Surrogate-model predictions

| crystal | symmetry | case | functional | result |
|---|---|---|---|---|
| 3C-SiC | - | mobile interstitial Zn with charge 0 | ML-estimated r2SCAN | migration barrier 1.6 eV |
| rock-salt TaC | - | Zn substituting Ta and migrating via a Ta vacancy | ML-estimated r2SCAN | migration barrier 4.36 eV |
| HfO2 | - | N_i in the +3 charge state, monoclinic | estimated r2SCAN | activation energy for migration 1.87 eV |
| ZnTe | F-43m | interstitial Mo diffusion, zinc-blende, charge +2 | ML-HSE06 | migration energy 1.1 eV |
| ZrO2 | P42/nmc | Ga_Zr–V_Zr pair [-5], tetragonal | ML-r2SCAN | hopping barrier for long-range diffusion 2.5 eV |
| MgO | Fm-3m | interstitial I atoms in the +3 charge state, rock-salt | ML-r2SCAN | migration enthalpy 2.24 eV |
| CdTe | F-43m | Ru atom at an interstitial site, q = +3, zinc-blende | surrogate r2SCAN | long-range migration barrier 0.98 eV |
| Al2O3 | - | Se_i, q = 0, θ-phase | ML-predicted r2SCAN | hopping barrier for long-range diffusion 0.25 eV |